A fitted model's guesses for materials that may not exist (not calculations):

With ML-r²SCAN+rVV10, we obtain for Li4Ca2Si2Br2O11 in #121 a me* of 1.1 mₑ.
Calculations on the (111) surface of SrCa2N2 in Ibca with ML-r²SCAN+U yield a VBM depth below vacuum of 2.1 eV.
With ML-r2SCAN meta-GGA, we obtain for the a-SiO2/a-HfO2 heterostructure with a ternary oxide interlayer of 75 cation% Ti and 25 cation% La (remark: a learned potential made the glass; this method failed a lab check; the HfO2 is largely crystalline) a ΔVt of -0.22 V.
Calculations on Hf3P (1 3 0) in #82 with ML-r2SCAN meta-GGA yield an E_vac − EF of 3.5 eV.
Calculations on amorphous Mg0.47Si0.39Y0.14O0.92N0.36 with an ML model of a learned potential yield a dens. of 3.3 g/cm^3.
With ML-r²SCAN+rVV10, we obtain for Sc8N2S in #12 an E_f of -1.1 eV per atom.
Calculations on amorphous Si35Sb15S50 with ML-r²SCAN+rVV10 (remark: a learned potential made the glass) yield an E_form of -0.4 eV per atom.
With ML-r²SCAN+rVV10, we obtain for amorphous Ga19Ge10Se71 (at.%) (remark: a learned potential made the glass) a dens. of 4.4 g/cm^3.
Calculations on ZrO2 covered by La3Ir, interfacial oxygen 2 nm⁻² with ML-r2SCAN meta-GGA (remark: a learned potential made the glass) yield a work of adhesion Wad for rigid separation of 3.9 J/m2.
Calculations on TiSi(110) with a W(110) overlayer with ML-r²SCAN+rVV10 (remark: this method failed a lab check) yield an interfacial cleavage energy of 4.1 J/m2.
Calculations on amorphous Mg0.57Al0.43O0.77N0.3 with ML-r2SCAN meta-GGA (remark: a learned potential made the glass) yield an estimated electronic band gap taking tail states into account of 2.5 eV.
Calculations on a dilute La solute in Sn in I41/amd with ML-r2SCAN meta-GGA yield a solution energy relative to the elemental solute of -1.6 eV.
Calculations on Zr2Si on AlGaAs2(001) with ML-r²SCAN with HSE06 band edges (remark: this method failed a lab check) yield an n-SBH of 0.8 eV.
With ML-r²SCAN+rVV10 with HSE06 band edges, we obtain for LiO(10-10) contacted by Au(100) (remark: this method failed a lab check) an n-SBH of 3.2 eV.
With ML-HSE06 hybrid DFT, we obtain for Be3ZnPbSe6 in #121 an optical dielectric constant of 7.3.
Calculations on Ca2SnGa in #123 with ML-r2SCAN meta-GGA yield an estimated E_gap of 0.0 eV.
With ML-r2SCAN meta-GGA, we obtain for PrP2C2 (0 0 1) in #127 an E_vac − EF of 4.1 eV.
With ML-HSE06 hybrid DFT, we obtain for Mn3Al4P2O12 in #2 an estimated E_gap of 4.7 eV.
With ML-r²SCAN+U, we obtain for SrMn(SeO4)2 in R-3 a hole mass of 6 mₑ.
With ML-r²SCAN with hybrid band edges, we obtain for amorphous B0.6La0.4O1.5 on Si (remark: a learned potential made the glass; this method failed a lab check) an electron injection barrier of 2.6 eV.
Calculations on K4Ni(N3)6·2H2O in #2 with ML-r2SCAN meta-GGA yield a hole mass of 14 mₑ.
Calculations on CaMgZn in #62 with ML-r2SCAN meta-GGA yield an estimated E_gap of 0.0 eV.
With ML-r²SCAN+U+rVV10, we obtain for CoPtBr6 in #15 a me* of 3 mₑ.
With an ML model of the study of adsorption in HSE06+D4 (starting from r²SCAN+rVV10's structures), we obtain for CdNdSbSe (1 0 1) in #5 an E_ads(S) from HSE06+D4 of -0.9 eV.